Surrogate-model predictions

| Formula | Theory | Remark | Work of separation [J/m²] |
|---|---|---|---|
| Im-3m Cr(100) on Im-3m Cs(110) | estimated r²SCAN+rVV10 | - | 0.58 |
| P63/mmc Pm(0001) on R3m GeTe(11-20) | estimated r²SCAN+rVV10 | this method failed a lab check: work of separation | 2.15 |
| Li(110) on BN(110) (zinc blende structure) | estimated r²SCAN+rVV10 | this method failed its lab check | 1.46 |
| HoTe (100) [Fm-3m]/ZrGe (010) [Pnma] stack | estimated r²SCAN+rVV10 | - | 1.53 |
| BaMg$_2$As$_2$ (0001) [P-3m1]/InSe (0001) [P-6m2] stack | estimated r²SCAN+rVV10 | - | 0.32 |
| PtSb (10-11) [P6$_3$/mmc]/PtS (100) [P4$_2$/mmc] stack | estimated r²SCAN+rVV10 | this method failed a lab check: work of separation | 1.91 |
| Hf (10-11) [P6$_3$/mmc]/PbSe (110) [Fm-3m] stack | estimated r²SCAN+rVV10 | this method failed a lab check: work of separation | 2.18 |
| NiAs (10-11) [P6$_3$/mmc]/LuPO$_4$ (100) [I4$_1$/amd] stack | estimated r²SCAN+rVV10 | this method failed a lab check: work of separation | 0.7 |
| Cd(0001) on Si2N2O(010) (sinoite structure) | estimated r²SCAN+rVV10 | this method failed its lab check | 0.94 |
| PrH$_2$ (110) [Fm-3m]/ZnSe (110) [F-43m] stack | estimated r²SCAN+rVV10 | this method failed a lab check: work of separation | 1.39 |
| LaCd (100) [Pm-3m]/Ba$_3$P$_4$ (010) [Fdd2] stack | estimated r²SCAN+rVV10 | this method failed a lab check: work of separation | 1.27 |
| SnSb$_2$Te$_4$ (0001) [R-3m]/GaSe (0001) [P-6m2] stack | estimated r²SCAN+rVV10 | - | 0.21 |